| formula | symmetry | system | method | remark | result |
|---|---|---|---|---|---|
| Sn2ClF3 | Cmcm, no. 63 | (0 1 0) surface plane, from the bulk band edges | ML-hybrid DFT (HSE06) | - | ionization potential 6.61 eV |
| AlAs0.6875Sb0.3125/In0.8125Al0.1875P on GaAs(001) | - | - | ML-HSE06 + spin-orbit coupling | this method failed a lab check | electron barrier from the first layer into the second 0.02 eV |
| RbI3 (rubidium triiodide) | Pnma, no. 62 | H_i | ML-r²SCAN+rVV10 with HSE06 band edges | further charges may be stable | transition level above valence band (0/-1) 1.29 eV |
| a-In16.6Zn13.2Ga12.8O57.4 | - | - | ML-r²SCAN+rVV10 | a learned potential made the glass | Young's modulus 103 GPa |
| junction between GaP0.5As0.5 and Al0.125Ga0.875As0.75P0.25, coherently strained to (110)-oriented GaAs | - | - | ML-HSE06 + spin-orbit coupling | this method failed a lab check | electron barrier from the first layer into the second -0.02 eV |
| P42/mnm NiF2(101) on P42/nmc ZrO2(100) | - | - | ML-r²SCAN+rVV10 with HSE06 band edges | - | valence offset (film less substrate) -0.26 eV |
| NdBiHf2O7 | Cc, no. 9 | - | ML-HSE06, on the structure from r²SCAN | - | electronic permittivity in HSE06 4.53 |
| Ta(110) contact to 1L-BiOBr | - | - | ML-r²SCAN+rVV10 | - | unrelaxed work of separation 0.65 J/m² |
| ZrC(100) contact to 1L-WSSe (Se side down) | - | - | ML-r²SCAN+rVV10 with HSE06 band edges | this method failed a lab check | electron barrier 0.66 eV |
| Bi(0001) in contact with Nb-terminated Nb2AlC(0001) (211 MAX type) | - | - | ML-r²SCAN+rVV10 | this method failed a lab check | work of separation 1.90 J/m² |
| Na6Ca2Al9Fe9Si22 | R3m, no. 160 | (11-20) surface plane | ML-DFT (r2SCAN) | - | work function 3.77 eV |
| Ti2Mn2CoIrAs2 | R-3, no. 148 | - | ML-DFT (r2SCAN) | - | bulk modulus 153 GPa |
| ordered W0.5Mo0.5S4 | Pc, no. 7 | - | ML-DFT (r2SCAN) | without LO-TO splitting | highest zone-center phonon 547 cm-1 |
| a-In15.2Si11.7Ba6.1Sn4.9O62.1 | - | - | ML-DFT (r2SCAN) | a learned potential made the glass | static dielectric constant 11.5 |
| bilayer Td-TaSe2 | - | - | ML-r²SCAN+rVV10 | this method failed a lab check | work of separation 0.358 J/m² |
| Hf2MnCoRh2Al2 | P-4m2, no. 115 | - | ML-DFT (r2SCAN) | - | bulk modulus 161 GPa |
| orthorhombic IrSi(101)/tetragonal Th2N2Te(102) contact | - | - | ML-r²SCAN+rVV10 with HSE06 band edges | this method failed a lab check | electron barrier 1.34 eV |
| C7H3AgN2O6 | P21/c, no. 14 | (0 0 1) surface plane, from the bulk band edges | ML-r²SCAN+rVV10 | - | ionization potential 6.34 eV |
| Hg2Mg3SeO8 | C2/m, no. 12 | - | ML-r²SCAN+U | - | predicted band gap 1.64 eV |
| hexagonal Zr(0001)/orthorhombic NdScO3(101) contact | - | - | ML-r²SCAN+rVV10 with HSE06 band edges | this method failed a lab check; 4f levels left out | electron barrier 1.67 eV |
| Pd2NbIn | P63/mmc, no. 194 | - | ML-DFT (r2SCAN) | - | bulk modulus 167 GPa |
| Ga3AlO6 | P-1 | neutral Al vacancy, Al-rich | ML-DFT (r2SCAN) | - | formation energy 13.48 eV |
| Bi2GeSe4 | R3m | (11-20) surface, from the bulk band edges | ML-r²SCAN+rVV10 | - | ionization potential 4.90 eV |
| KScW2O8 (potassium scandium tungstate) | C2/c, no. 15 | (1 0 -1) surface plane | ML-DFT (r2SCAN) | - | ionization potential 7.45 eV |
| C13H14N4S | Pc, no. 7 | - | ML-r²SCAN+rVV10 | - | electron effective mass 5.8 m_e |
| CdP2 | C2/c | Cd migration by the interstitial mechanism, charge: 2, path: the easiest | ML-HSE06 on a learned potential's paths | - | migration barrier 0.34 eV |
| Ag5PS4Cl2 | Amm2, no. 38 | (1 1 3) surface plane | ML-DFT (r2SCAN) | - | surface energy 0.23 J/m2 |
| Y2Rh5B4 | Fmmm | (010) surface | ML-DFT (r2SCAN) | - | surface energy 1.91 J/m2 |
| a-Si29.2Mg6.7B1.5O53.2N9.4 | - | - | ML-r²SCAN+rVV10 | a learned potential made the glass | Young's modulus 92 GPa |
| Sr4Fe3 | I4/mmm, no. 139 | - | ML-r²SCAN+rVV10 | - | shear modulus 12.3 GPa |
| LaEr2In9N12 | R-3m, no. 166 | - | ML-DFT (r2SCAN) | 4f levels left out | predicted band gap 0.50 eV |
| CoZnAlO4 | P4122 | - | ML-r²SCAN+U and HSE06 | - | static dielectric constant 8.7 |